Rough figures, taken from calculations and perturbed at random.

We consider a defect pair of B at the Ga position and N at the As position (BGa–NAs) in cubic GaAs, for which the approximate DFT (r2SCAN) energy of the lowest-lying structure found with net charge 0 and pair distance 4.7 Å, referenced to the closest pair is about -0.7 eV.
The table lists the approximate DFT (r2SCAN) energy of the lowest-lying structure found with net charge 0 and pair distance 5.68 Å, referenced to the closest pair for a defect pair of a substitutional Si dopant and a substitutional Si dopant (SiGe–SiGe) in α-Ge as 0.0 eV.
The predicted energy of the lowest-lying structure found with net charge -3 and pair distance 4.17 Å, referenced to the closest pair for a defect pair of C at the O position and Ga at the Hf position (CO–GaHf) in ordered Hf0.5Zr0.5O2 (Pc, ordered arrangement of the alloy atoms), using approximate DFT (r2SCAN), is about 0.73 eV.
Q: What is the approximate DFT (r2SCAN) energy of the lowest-lying structure found with net charge -1 and pair distance 3.38 Å, referenced to the closest pair for a defect pair of C at the N position and Ti at the Si position (CN–TiSi) in beta-Si3N4 (P63/m)? A: 0.1 eV.
[approximate DFT (r2SCAN)] The energy of the lowest-lying structure found with net charge -2 and pair distance 3.53 Å, referenced to the closest pair for B on Si's site next to N on O's site in HfSiO4 (I41/amd) is -0.40 eV.
The approximate DFT (r2SCAN) prediction for the energy of the lowest-lying structure found with net charge 0 and pair distance 3.56 Å, referenced to the closest pair of Cl on O's site next to Zn on Al's site in alpha-Al2O3 (R-3c) is about 0.77 eV.
Evaluating the energy of the lowest-lying structure found with net charge +2 and pair distance 4.91 Å, referenced to the closest pair for a defect pair of F at the O position and Nb at the Zr position (FO–NbZr) in monoclinic ZrO2 (P21/c) with approximate DFT (r2SCAN) gives about -0.07 eV.
When a defect pair of F at the O position and Sc at the Hf position (FO–ScHf) in ordered Hf0.5Zr0.5O2 (Pc, ordered arrangement of the alloy atoms) is treated with approximate DFT (r2SCAN), the energy of the lowest-lying structure found with net charge 0 and pair distance 3.55 Å, referenced to the closest pair is about 0.0 eV.
Question: For an oxygen–scandium divacancy (VO–VSc) in cubic Sc2O3 (Ia-3), what is the energy of the lowest-lying structure found with net charge -1 and pair distance 4.18 Å, referenced to the closest pair in approximate DFT (r2SCAN)? Answer: 1.37 eV.
Density functional theory with approximate DFT (r2SCAN) puts the energy of the lowest-lying structure found with net charge -3 and pair distance 4.94 Å, referenced to the closest pair for a defect pair of F at the O position and a Hf-site vacancy (FO–VHf) in ferroelectric orthorhombic HfO2 (remark: F_O–v_Hf can rearrange into a lower defect) at about 1.0 eV.
